At the ML-r2SCAN+rVV10 level, mercury zinc oxide (HgZnO2) (space group I-42d) shows a formation energy per atom of -0.95 eV/atom.
According to ML-r2SCAN with HSE06 band edges, the point defect Y_La in lanthanum oxide fluoride (space group R-3m) (remark: further charges may be stable) has an acceptor level (0/1-) above E_v of 5.46 eV.
According to ML-r²SCAN, ErS on top of GaP(110) has a γ_int of 0.36 J m⁻².
According to ML-r²SCAN, Ge2Si (space group Imma) has a static dielectric constant of 14.6.
At the ML-r²SCAN level, amorphous Te29S3Se68 (remark: a learned potential made the glass) shows a static relative permittivity ε_r of 16.7.
At the ML-r2SCAN+rVV10 level, Cs2SiB4S9 (space group C2) shows an electron effective mass of 1.51 m₀.
According to ML-r²SCAN, RbNaCdO2 (space group C2/c) has an electron effective mass of 0.35 m₀.
According to ML-r²SCAN, the (11-22) surface of Y9Th4Mn6Be2Pt3 (space group P6/mmm) has a surface energy of 1.27 J m⁻².
At the ML-r2SCAN+D4 level, magnesium zinc phosphide (Mg2ZnP2) (space group P3m1) shows a directionally averaged lattice thermal conductivity κ_l at 300 K for a monoisotopic composition (Peierls–Boltzmann equation, r2SCAN) of 2.38 W/(m·K).
According to ML-r²SCAN, VPt3 on CdS(10-10) has a γ_int of 1.10 J m⁻².
At the ML-r2SCAN with HSE06's shift level, glassy As0.12Te0.59S0.29 (remark: a learned potential made the glass; this method failed a lab check) shows an estimated Tauc gap of 0.66 eV.
At the ML-HSE06 + spin-orbit coupling level, AlAs0.9375P0.0625/Al0.1875Ga0.8125P on GaAs(001) (remark: this method failed a lab check) shows a ΔE_v (AlAs0.9375P0.0625 relative to Al0.1875Ga0.8125P) of -0.20 eV.
At the ML-r2SCAN+rVV10 with HSE06 band edges level, a hexagonal AlN(11-20)/tetragonal AlGaAs2(112) [zincblende (110)] stack shows a ΔE_v (AlN relative to AlGaAs2) of -2.25 eV.
According to ML-r²SCAN, amorphous Fe71B17Ni12 (remark: a learned potential made the glass) has a material density of 7.55 g/cm^3.
At the ML-r²SCAN level, bismuth carbide (Bi4C3) (space group R-3m) (remark: without LO-TO splitting) shows a highest Γ-point phonon frequency of 1021 cm^-1.
At the ML-r²SCAN level, melt-quenched amorphous Fe0.75Zr0.11Si0.14 (remark: a learned potential made the glass) shows a ΔE_form of -0.06 eV/atom.
At the ML-r²SCAN level, CaAg in contact with amorphous Al2O3, with 2 O/nm² at the interface (remark: a learned potential made the glass; this method failed a lab check) shows an effective metal work function of 3.35 eV.
At the ML-r²SCAN level, melt-quenched amorphous Co0.9Nb0.07Y0.03 (remark: a learned potential made the glass) shows a material density of 8.67 g/cm^3.
At the ML-r2SCAN+rVV10 level, Er2SbSe (space group Pmmn) shows a bulk modulus K of 79 GPa.
According to ML-HSE06, Ag2CdSnSe2S2 (space group Pc) has an estimated bandgap energy of 1.20 eV.
At the ML-DD-RSH-CAM level, the point defect V_Si in CaRuSiSe5 (space group P21) (remark: further charges may be stable) shows a donor level (1+/0) above E_v of 0.51 eV.
According to ML-HSEsol, CaGa4GeS10 (space group P21) has an ε_∞ of 5.02.
At the ML-r2SCAN+rVV10 with HSE06 band edges level, a hexagonal WS2(0001)/cubic Cu3TaS4(110) stack shows a ΔE_v (WS2 relative to Cu3TaS4) of -0.26 eV.
According to ML-r²SCAN, the (102) surface of Fe3Rh (space group P4/mmm) has a r²SCAN adsorption energy of H of -0.73 eV.
According to ML-r2SCAN with HSE06 band edges, Ti3Ir on top of c-BN(110) (remark: this method failed a lab check) has an n-type Schottky barrier height of 3.25 eV.
At the ML-HSE06 level, the (001) surface of Cu3In4(PO4)6 (space group P-1) (from the bulk band edges) shows an ionization potential of 8.38 eV.
At the ML-HSE06 level, the point defect Pd_i in palladium(II) sulfite (space group P21/m) (remark: further charges may be stable) shows a donor level (1+/0) above E_v of 1.15 eV.
At the ML-r²SCAN level, SmZnPO (space group R-3m) shows a static dielectric constant of 17.4.
According to ML-r²SCAN, BaAgAlSi2S7 (space group P61) has an estimated bandgap energy of 2.79 eV.
According to ML-r2SCAN with HSE06 band edges, the point defect N_O in scandium gallium oxide (Sc3GaO6) (space group R-3) (in the growth that favours it most) (remark: further charges may be stable) has a ΔH_f (E_F = E_VBM + E_g/2) of 2.28 eV.
At the ML-r²SCAN level, CsAlSiTe4 (space group I222) shows a bulk modulus K of 11.2 GPa.
According to ML-r²SCAN, KBe2In3F8 (space group P-3m1) has an electron effective mass of 0.64 m₀.